ML estimates for real and hypothetical materials

[ML-r²SCAN+rVV10 with HSE06 band edges] HfSe3(001) [P2_1/m]/Cu3VSe4(110) [P-43m] interface: VBM of HfSe3 relative to Cu3VSe4 = -0.48 eV